Estimates, from a fitted model

# ML-estimated melting temperature [K]
Cr₅Se₄ is 1362
CsSeBO (#62) is 725
Cr3B is 2047
EuAs₂O₄ is 1018
AuCa is 1319
Hf₁₁Te₁₀ is 2198
Hf₂V is 1813
potassium tetratitanate is 1650
Pr₂SnI₂ is 1340
ZnO₁₃ is 364
MgSb2Cl12 (P-1) is 382
Dy3W2 is 1692
Tc₇Cl₁₀ is 757
Mn2S is 1392
Ge₂As₂Se₆ is 717
Y₂NiO₄ is 2236
CsZnCl₃ (#62) is 624
GaZnNaF₆ is 1077
Ti0.92Mn2.08 is 1635
Rb₂HgI₄ is 635
Ru3.8Ge0.2 (Pm-3n) is 2284
Tl₃Yb is 1001
CsGaH₄ is 469
La₃Mg₂Sc₄Tl₃Se₁₄ is 1532